A fitted model's guesses for possibly hypothetical materials (not simulated directly)

## Cr2Co10NiRu3 (P4/mmm)
ML-r2SCAN results
modulus of rigidity: 102 GPa